Read every value below as a machine-learned estimate of what the stated method would give, not as a calculation or measurement. Some random noise has been added.

Estimated binding energy Eb (positive means attraction) for neutral defects for a vacancy of In next to Sb on Ga's site in CuAu-I ordered InGaAs2 (P-4m2, an ordered alloy) (surrogate HSE06): 1.70 eV.
Turning to Pt(001) deposited over 10.6 N atoms per square nanometre on IrO$_{2}$(100) (remark: this method has passed no lab check, and failed one on pairs that react), the surrogate r2SCAN+rVV10 work of separation amounts to 0.5 J/m².
When an extra W atom between lattice sites in the interfacial region of Sn/Si(111) (remark: an idealized interface) is treated with surrogate r2SCAN, the interface segregation energy is about -1.3 eV.
Turning to a layer of Ga(010) on a substrate of Y$_{2}$O$_{3}$(110) with 8.8e14 atoms/cm² of C sandwiched between them (remark: not checked against measurements), the surrogate r2SCAN work of separation (relaxed, with the impurity staying on whichever surface gives the lower energy) amounts to about 0.7 J/m².
This section concerns a layer of Pt(111) on a substrate of CeO$_{2}$(111) with a sheet density of 1.0e15 S atoms per cm² sandwiched between them (remark: this method failed a lab check: a work of adhesion's change between two substrates), whose work of adhesion (energy per area to part the interface into relaxed surfaces, leaving the impurity where the energy is lower) in surrogate r2SCAN+rVV10 is 0.6 J/m².
Method: surrogate HSE06; property: binding energy of the added interstitial; structure: the Mn_i defect trapped by a complex of one vacancy and one Sn on adjoining lattice sites in α-Ge (remark: all defects neutral); value: 3.65 eV.
Note on the Ag interstitial at the buried interface of CoSi$_{2}$ (fluorite type)-covered SiGe(110) (remark: an idealized interface): dopant segregation energy with surrogate r2SCAN is -1.4 eV.
What does surrogate HSE06 give for the complex binding energy (neutral pair from neutral constituents, positive = bound) of an O–Cr defect pair (O_{i}–Cr_{i}) in Si-I? 0.21 eV.
The surrogate r2SCAN number for the segregation energy of the Al_i defect in the interfacial region of In/Si(110) (remark: an idealized interface) is about -2.40 eV.
Using surrogate HSE06, we find that the complex binding energy (neutral defects, positive means attraction) for vanadium on Cd's site next to interstitial Na in zinc-blende CdTe (F-43m) is 0.78 eV.
